# Properties predicted by machine learning for known or invented materials (not first-principles results)

Task: estimate the ML-r2SCAN with HSE06's shift result for amorphous Sr63Ba16Ti12Mo9 oxide (remark: a learned potential made the glass; this method failed a lab check).
Answer: estimated Tauc gap energy ET 4.0 eV